orthorhombic TaRe₂InB₄ [Pmc2₁, no. 26] | ML-DFT-r2SCAN | elastic modulus 320 GPa
NaSr3Pb3Cl13 [R3] | ML-DFT-r2SCAN | elastic modulus 23.4 GPa
trigonal TlSeCl₅ [P3̄m1, no. 164] | ML-r2SCAN+U+rVV10 | elastic modulus 20.7 GPa
rhombohedral Ge₂TeSe [R3m, no. 160] | ML-r2SCAN+rVV10 | elastic modulus 43.9 GPa
orthorhombic La₄Pd₃Ge [Pmm2, no. 25] | ML-DFT-r2SCAN | elastic modulus 51 GPa
trigonal Fe₅IrPd₃Pt₂ [P3̄m1, no. 164] | ML-DFT-r2SCAN | elastic modulus 182 GPa
Sr3Au5Pb [Imma] | ML-DFT-r2SCAN | elastic modulus 47.4 GPa
ThAsO3 [Pnma] | ML-r2SCAN+U | elastic modulus 148 GPa